ML estimates for materials that may not exist:

Ni3(SO4)4·14H2O(102) surface (P-1, triclinic) by ML-RPBE → adsorption energy of atomic hydrogen at the GGA-RPBE level 0.4 eV
La2Mg3Pd2Al(001) surface (Cm, monoclinic) by ML-RPBE → adsorption energy of HCOO calculated with the RPBE functional -3.1 eV
PbMg38O39(231) surface (I4/m, tetragonal) by ML-RPBE → adsorption energy of atomic nitrogen at the GGA-RPBE level 1.8 eV
P8Cu7Te15(001) surface (Pm, monoclinic) by ML-RPBE → adsorption energy of atomic carbon at the GGA-RPBE level 3.9 eV
ScAl2Si2 (P-3m1), (01-11) surface by an ML model of the study of adsorption in HSE06+D4 (starting from r2SCAN's structures) → H* adsorption energy ΔE_ads (hybrid DFT, HSE06+D4) -0.6 eV
Y(OH)S(10-1) surface (P21/m, monoclinic) by ML-RPBE → adsorption energy of atomic chlorine at the GGA-RPBE level 0.2 eV
Ta2V4C3As3(130) surface (C2/c, monoclinic) by an ML model of the study of adsorption in HSE06 (starting from r2SCAN's structures) → HSE06-calculated hydrogen adsorption energy ΔE_H -0.5 eV
DyRhGe2(011) surface (Immm, orthorhombic) by ML-RPBE → adsorption energy of OH calculated with the RPBE functional -1.2 eV
BaLaAlO4 (Cmcm), (010) surface by ML-r2SCAN → *CO adsorption energy ΔE from r2SCAN -0.6 eV
Ti4Ga2C(111) surface (Fd-3m, cubic) by an ML model of the study of adsorption in HSE06+D4 (starting from r2SCAN+rVV10's structures) → energy of adsorption of CO from the D4-corrected HSE06 hybrid functional -3.5 eV
InSb6C4(121) surface (Immm, orthorhombic) by ML-r2SCAN → Ead of H using r²SCAN -0.1 eV
LuNiAu2(010) surface (Cmcm, orthorhombic) by ML-RPBE → adsorption energy of atomic sulfur at the GGA-RPBE level -0.9 eV
RbHgScF6(0001) surface (P312, trigonal) by ML-RPBE → adsorption energy of atomic hydrogen at the GGA-RPBE level 0.8 eV
Pt2Zn(100) surface (Pnma, orthorhombic) by ML-r2SCAN → *CO adsorption energy ΔE from r2SCAN -1.9 eV
Zn3W(001) surface (P21/m, monoclinic) by ML-r2SCAN → *NH3 adsorption energy ΔE from r2SCAN -0.6 eV
CPN3(11-20) surface (P3, trigonal) by an ML model of the study of adsorption in HSE06+D4 (starting from r2SCAN's structures) → H* adsorption energy ΔE_ads (hybrid DFT, HSE06+D4) -0.3 eV
BaPd2GeSb(112) surface (P4/nmm, tetragonal) by ML-RPBE → adsorption energy of atomic hydrogen at the GGA-RPBE level -0.1 eV
BaLa4In3Ga3Rh2(010) surface (Cmcm, orthorhombic) by ML-BEEF-vdW, on RPBE's structures → H adsorption energy (BEEF-vdW) -0.3 eV
Rb2MnWN4 (I-4), (100) surface by an ML model of the study of adsorption in HSE06+D4 (starting from r2SCAN's structures) → H* adsorption energy ΔE_ads (hybrid DFT, HSE06+D4) -0.9 eV
SrAg5Sn2(121) surface (Immm, orthorhombic) by an ML model of the study of adsorption in HSE06 (starting from r2SCAN's structures) → HSE06-calculated hydrogen adsorption energy ΔE_H 0.0 eV
ZrYGa(11-21) surface (P-62m, hexagonal) by ML-RPBE → adsorption energy of atomic hydrogen at the GGA-RPBE level -1.1 eV
Ga3InP4(100) surface (P-43m, cubic) by ML-r2SCAN → Ead of N using r²SCAN 0.8 eV
TcCo4Sn6 (I-42m), (101) surface by ML-r2SCAN → Ead of H using r²SCAN -0.7 eV
Ni31GeO32(210) surface (Pm-3m, cubic) by an ML model of the study of adsorption in HSE06 (starting from r2SCAN's structures) → HSE06-calculated fluorine adsorption energy ΔE_F -0.6 eV